Estimated by a model fitted to DFT

[surrogate r2SCAN+rVV10] WSi2(101) on Bi2Te3(0001) (remark: this method failed a lab check: work of separation): work of interfacial separation = 0.5 J m⁻²
[surrogate r2SCAN+rVV10] LaSb(100) on NbGa3(101): work of interfacial separation = 1.7 J m⁻²
[surrogate r2SCAN+rVV10] SrAg5(0001) on ScAl3(100): work of interfacial separation = 2.25 J m⁻²
[surrogate r2SCAN+rVV10] cubic GaN(111)B on Rb2Se(111): work of interfacial separation = 1.2 J m⁻²
[surrogate r2SCAN+rVV10] Pm-3m MgAu(110) on Pm-3m HoTl(111): work of interfacial separation = 1.73 J m⁻²
[surrogate r2SCAN+rVV10] F-43m CuI(110) on Fm-3m Rb2Te(110): work of interfacial separation = 0.46 J m⁻²
[surrogate r2SCAN+rVV10] CoAl(110) on Sc-ended ScB2(0001) (aluminium diboride structure) (remark: this method has passed no lab check, and failed one on pairs that react): work of separation (WoS) = 3.68 J m⁻²
[surrogate r2SCAN+rVV10] Os(0001) on Mg2Sn(110) (remark: this method failed a lab check: work of separation): work of interfacial separation = 2.78 J m⁻²
[surrogate r2SCAN+rVV10] LiPd(10-10) on Ba2ZnN2(101) (remark: this method failed a lab check: work of separation): work of interfacial separation = 1.02 J m⁻²
[surrogate r2SCAN+rVV10] Ta(110) on B-ended TiB2(0001) (aluminium diboride structure) (remark: this method has passed no lab check, and failed one on pairs that react): work of separation (WoS) = 7.42 J m⁻²
[surrogate r2SCAN+rVV10] ZrPtGe(001) on BaSnO3(100) (remark: this method failed a lab check: work of separation): work of interfacial separation = 2.15 J m⁻²
[surrogate r2SCAN+rVV10] R3m NiS(11-20) on I-42d CuAlSe2(110) (remark: this method failed a lab check: work of separation): work of interfacial separation = 1 J m⁻²